Surrogate-model predictions

HfSiO4 [I41/amd], nearest-neighbor pair of W at a Hf site and Lu substituting for Hf / ML-HSE06 / equilibrium binding energy at the conduction band's bottom: -1.21 eV
alpha-Al2O3, Y on the Al site next to interstitial Cl / estimated HSE06 / binding energy (positive if they attract) (Y_Al(+1) + Cl_i(+2) → Y_Al–Cl_i(+3)): 0.15 eV
InGaZnO4 [P2/m], Y_Zn-V_Ga pair, an ordered alloy / surrogate HSE06 / binding energy (positive if they attract) (Y_Zn(+1) + v_Ga(-3) → Y_Zn–v_Ga(-2)): 1.43 eV
wurtzite GaN, scandium in place of one gallium atom paired with a Cl_i interstitial / surrogate HSE06 / equilibrium binding energy at the conduction band's bottom: 0.66 eV
bixbyite In2O3, C on In's site next to Zn on In's site / ML-estimated HSE06 / binding energy with pair and constituents neutral: 2.56 eV
zinc-blende SiGe [F-43m], substitutional P on the Ge site next to a single Be atom replacing Ge, an ordered alloy / surrogate HSE06 / pair binding energy for a Fermi level at the conduction band's bottom: 0.59 eV
silicon, S_Si-F_i pair / surrogate HSE06 / binding energy in the neutral charge state: 1.86 eV
monoclinic ZrO2 [P21/c], Al on Zr's site next to a vacancy of Zr / ML-predicted HSE06 / stabilization energy of the pair in Al_Zr(0) + v_Zr(0) → Al_Zr–v_Zr(0): 1.09 eV
zinc-blende InP, first-neighbour pair formed by F on the P sublattice and the V_In defect / estimated HSE06 / binding energy associated with F_P(+2) + v_In(-1) → F_P–v_In(+1): 2.17 eV
β-Si3N4, complex of substitutional Ti on the Si site and Sn at a site normally held by Si at nearest-neighbour separation / ML-predicted HSE06 / energy gain upon Sn_Si(0) + Ti_Si(-1) → Sn_Si–Ti_Si(-1): 0.01 eV
bulk hexagonal BN, one N atom in an interstitial position in the first coordination shell of the Sr_B substitutional defect / estimated HSE06 / energy lowering upon pairing, Sr_B(+1) + N_i(0) → Sr_B–N_i(+1): 2.96 eV
tetragonal rutile SnO2, S_O substitutional defect in the first coordination shell of the Cu_i defect / ML-estimated HSE06 / binding energy (positive if they attract) (between neutral defects): 0.47 eV
hexagonal La2O3, C on La's site next to interstitial Na / surrogate HSE06 / binding energy for C_La(+1) + Na_i(+1) → C_La–Na_i(+2): 0.6 eV
low quartz (SiO2), substitutional P on the Si sublattice next to a Na interstitial / surrogate HSE06 / binding energy evaluated at mid-gap: -1.29 eV
β-Ga2O3, Cd-on-Ga substitution as a nearest neighbour of an extra Cr atom between lattice sites / estimated HSE06 / neutral complex dissociation energy: 3.56 eV
4H-SiC, F substituting for Si next to a single Sc atom replacing Si / surrogate HSE06 / binding energy of the complex formed via F_Si(+2) + Sc_Si(0) → F_Si–Sc_Si(+2): 1.77 eV